{"formula": "sodium nitride (Na3N)", "sg": "P63/m", "xc": "ML-r2SCAN meta-GGA", "Young's modulus of elasticity [GPa]": 31}
{"formula": "K2BaSe2", "sg": "P-3m1", "xc": "ML-r2SCAN meta-GGA", "Young's modulus of elasticity [GPa]": 32}
{"formula": "Sc3PtCu8", "sg": "P4/mmm", "xc": "ML-r2SCAN meta-GGA", "Young's modulus of elasticity [GPa]": 122}
{"formula": "LiAc2Mg2Si2Pt2", "sg": "P-3m1", "xc": "ML-DFT (PBEsol)", "Young's modulus of elasticity [GPa]": 100}
{"formula": "ZnSnSe3", "sg": "R-3", "xc": "ML-r2SCAN+rVV10", "Young's modulus of elasticity [GPa]": 54}
{"formula": "Cs3Cu8Ga2S4", "sg": "C2/m", "xc": "ML-r2SCAN+rVV10", "Young's modulus of elasticity [GPa]": 40}
{"formula": "Sr3CaGe2As4", "sg": "P63/mmc", "xc": "ML-r2SCAN meta-GGA", "Young's modulus of elasticity [GPa]": 65}
{"formula": "Ag2GeS3", "sg": "Imm2", "xc": "ML-r2SCAN meta-GGA", "Young's modulus of elasticity [GPa]": 38}